Machine-learning estimates for known or invented materials:

We ran ML-r2SCAN on Sc5Cu2Au3Si15 (I4mm) and found that its minimum plasma frequency is 1.94 eV.